Surrogate-model predictions for known or invented materials:

formula & symmetry & method & lowest principal unscreened plasma frequency [eV] \\
\hline
triclinic Ba$_7$V$_8$Cr$_4$In$_7$Mo$_3$ & P1, #1 & ML-DFT (r2SCAN) & 0.78 \\